Surrogate-model predictions for real and hypothetical materials (not first-principles results).

## Zr6Sc3Nb2VN12 [Cm], (001) surface
ML-r²SCAN results
electron work function: 3.02 eV

## BiAgMn$_{2}$Se$_{2}$S$_{4}$ [P2$_{1}$2$_{1}$2$_{1}$], Ag vacancy (VAg)
ML-r2SCAN with HSE06 band edges results
remark: further charges may be stable
(0/−1) thermodynamic transition level above the valence band edge: 0.04 eV

## V4Ge2SN [P-3m1]
ML-r²SCAN results
modulus of elasticity in shear: 76 GPa

## LaTaTiIr2O9 [Cm], (201) surface
ML-r²SCAN results
ionisation energy: 4.91 eV

## InZnLiF$_{6}$ [P4$_{2}$nm]
ML-r²SCAN results
average electron effective mass: 0.56 m_0

## IrLuYO [R3m]
ML-r²SCAN results
estimated VBM–CBM gap: 0.00 eV

## In$_{2}$SbTe$_{5}$ [I4/mmm]
ML-HSE results
estimated VBM–CBM gap: 0.00 eV

## Ba2Sr4Ta3Mn2O16 [P1], (012) surface, from the bulk band edges
ML-HSE results
ionisation energy: 4.28 eV

## Ca$_{3}$Li$_{5}$GeN$_{5}$ [P1]
ML-r²SCAN results
electronic contribution to the dielectric constant from r2SCAN: 5.03

## GaScAs$_{2}$ [Pna2$_{1}$], (010)-oriented surface, from the bulk band edges
ML-r2SCAN+rVV10 results
ionisation energy: 4.97 eV

## TaC(100)/monolayer PtS$_{2}$
ML-r2SCAN+rVV10 results
unrelaxed interfacial cleavage energy: 1.27 J/m²

## NaLi3Co3RhO8 [P-1]
ML-r2SCAN+U results
modulus of elasticity in shear: 94 GPa

## Pd$_{9}$NbTi$_{2}$ [P4/mmm]
ML-r²SCAN results
α$_{V}$/3 at 300 K: 10.6 ppm/K

## Mo$_{6}$N [P6$_{3}$/mmc]
ML-r²SCAN results
plasma energy ħω_p: 4.51 eV

## Al$_{2}$Be$_{3}$Y$_{3}$Si [P$\bar{6}$2m], (10$\bar{1}$0)-oriented surface
an ML model of the study of adsorption in HSE06 (starting from r2SCAN+rVV10's structures) results
E$_{ads}$ of CO (HSE06): -2.06 eV

## Hg$_{2}$Lu [P6$_{3}$/mmc], (10$\bar{1}$1)-oriented surface
ML-r²SCAN results
electron work function: 3.87 eV